Surrogate-model predictions

[estimated HSE06] In2O3 (Ia-3), W(i) in the +2 charge state, bixbyite: migration barrier = 1.89 eV